Estimated by a model fitted to DFT

According to ML-predicted r²SCAN+rVV10, a tetragonal Nb<sub>3</sub>Si<sub>2</sub> (100)/cubic HfN (100) junction has a W<sub>sep</sub> of 2.54 J m⁻².
According to ML-predicted r²SCAN+rVV10, the cubic Cs2PtCl6(111)/hexagonal MnTe(0001) interface has a W<sub>sep</sub> of 0.18 J m⁻².
At the ML-predicted r²SCAN+rVV10 level, a monoclinic Pt<sub>3</sub>Si (10-1)/tetragonal InGaSb<sub>2</sub> (100) [zincblende (110)] junction (remark: this method failed a lab check: work of separation) shows a W<sub>sep</sub> of 1.8 J m⁻².
According to ML-predicted r²SCAN+rVV10, a tetragonal Nb<sub>3</sub>B<sub>2</sub> (100)/orthorhombic NiSi (011) junction has a W<sub>sep</sub> of 4.41 J m⁻².